Rough figures, taken from calculations and perturbed at random

Formula & Symmetry & Case & Functional & Migration energy (in all three dimensions) [eV] \\
\hline
ZnSe & F-43m & Ga on interstitial sites, q = +3, zinc-blende & approximate r2SCAN & 2.02 \\